# ML estimates

With ML-r²SCAN, we obtain for AlN(10-10) covered by TaCr2 an interface energy of 2.79 J/m². Calculations on a vacant sulfur site (VS) in potassium cobalt sulfide KCo5S8 [C2/m, monoclinic] with ML-r2SCAN with HSE06 band edges (remark: further charges may be stable) yield a transition level above valence band (0/-1) of 0.82 eV.